Surrogate-model predictions for materials that may not exist (not first-principles results):

BiInS2 (C2/m, monoclinic) by ML-r2SCAN+rVV10 → bulk modulus B_0 47.1 GPa
Au(111) [Fm-3m]/HfSe2(0001) [P-3m1] by ML-r2SCAN+rVV10 with HSE06 band edges (remark: this method failed a lab check) → n-type Schottky barrier 0.20 eV
Ta3WMn8 (P1, triclinic) by ML-DFT-r2SCAN → bulk modulus B_0 128 GPa
ScZr4CrSi4 (P4/m, tetragonal), (121) facet by ML-DFT-r2SCAN → surface energy σ 1.97 J m⁻²
Zr4O (P2/m, monoclinic) by ML-r2SCAN+rVV10 → predicted energy band gap 0.00 eV
Ba2HfOS3 (C2/m, monoclinic) by ML-DFT-r2SCAN → bulk modulus B_0 64 GPa
MgSiO3 (R-3, rhombohedral), hydrogen interstitial (H_i) by an ML model of the study of a defect (r2SCAN, against HSE06's band edges) (remark: further charges may be stable) → defect formation energy E_f (E_F at midgap, most favorable chemical potentials) 2.24 eV
ZrSi (P-6m2, hexagonal), (11-22) facet by ML-DFT-r2SCAN → work function φ 3.74 eV
Hf5Te4(110) [I4/m]/CaCd2As2(0001) [P-3m1] by ML-r2SCAN+rVV10 with HSE06 band edges (remark: this method failed a lab check) → n-type Schottky barrier 0.49 eV
crystalline AlVN2 on amorphous SiO2 by ML-DFT-r2SCAN (remark: a learned potential made the glass; this method failed a lab check) → effective work function 3.56 eV
CaBr2 (P42/mnm, tetragonal), (110) facet, from the bulk band edges by ML-DFT-HSE06 → E_vac − E_VBM 8.25 eV
SrAl2S4 (I422, tetragonal), neutral sulfur vacancy (V_S), at the S-rich extreme by ML-DFT-r2SCAN → E_form 4.02 eV
Al6TeSe12 (R32, rhombohedral), (01-12) facet by ML-DFT-r2SCAN → surface energy σ 0.22 J m⁻²
Ba3HgO4 (Pmma, orthorhombic), (011) facet by ML-r2SCAN+rVV10 → surface energy σ 0.65 J m⁻²
β-AlGa0.75In0.25O3/β-AlGaO3 interface on a (001) β-Ga2O3 substrate by an ML model of a dielectric-dependent hybrid+SOC (remark: this method failed a lab check) → conduction band offset ΔE_c (positive if lower in the first layer) 0.36 eV
Cs2GeSb2 (Ibam, orthorhombic), (101) facet by ML-DFT-r2SCAN → surface energy σ 0.15 J m⁻²
glassy IGZO (Ga:In:Zn = 46:30:24) by ML-r2SCAN+rVV10 (remark: a learned potential made the glass) → material density 5.85 g/cm³
C24H24N10O8Zn (P-1, triclinic) by ML-DFT-HSE06 → predicted energy band gap 3.70 eV
BaTeO2(SO4) (P1, triclinic), migration of the sulfur vacancy, ion charge: 2, path: the easiest by ML-HSE06 on a learned potential's paths → migration energy 1.75 eV
Zn0.375Cd0.625Se/ZnSe on InAs(110) by ML-HSE06+SOC (remark: this method failed a lab check) → conduction band offset ΔE_c (positive if lower in the first layer) 0.15 eV
Sc4GaGeBiSe6 (P-1, triclinic) by ML-DFT-HSE06 → high-frequency dielectric constant 11.7
amorphous SiO2/HfO2 with a mixed-oxide dipole layer (50% Ac, 50% Sn) by ML-DFT-r2SCAN (remark: a learned potential made the glass; this method failed a lab check; the HfO2 is largely crystalline) → change in threshold voltage -0.401 V
Pm-3m VRh3(110) on Pnma NdScO3(101), fit 3 by ML-r2SCAN+rVV10 with HSE06 band edges (remark: this method failed a lab check; 4f levels left out) → n-type Schottky barrier 2.52 eV
Sr0.5Ba0.5HfO3/SrZrO3 interface on a (001) PbTiO3 substrate by an ML model of a dielectric-dependent hybrid+SOC (remark: this method failed a lab check) → conduction band offset ΔE_c (positive if lower in the first layer) -0.12 eV
MgGeSb2 (I-42d, tetragonal), (001) facet, from the bulk band edges by ML-DFT-r2SCAN → E_vac − E_VBM 4.83 eV
Ni3Ti2O7 (Cmc21) by ML-DFT-HSE06 → high-frequency dielectric constant 5.42
LuMnAl2 (Cmcm, orthorhombic) by ML-DFT-r2SCAN → room-temperature resistivity 31.9 μΩ·cm
VZn6GaAu9 (R3, rhombohedral) by ML-DFT-r2SCAN → bulk modulus B_0 126 GPa
Sr3In2O5Br2 (I4/mmm, tetragonal) by ML-r2SCAN+U+rVV10 and HSE06 → high-frequency dielectric constant 3.57
Ba2ScWO5N (I4mm, tetragonal) by ML-HSE06 with spin-orbit coupling where it matters, over all directions → average electron effective mass 0.71 m_0
amorphous As38Sb10S47Se5 by ML-r2SCAN+D3 (remark: a learned potential made the glass) → energy of formation (E_form) -0.07 eV per atom
ordered MgTe0.25Se0.75 (R3m, rhombohedral), at a temperature of 300 K by ML-r2SCAN+rVV10 → lattice thermal conductivity κ_l in the absence of isotopic disorder 12.6 W/(m·K)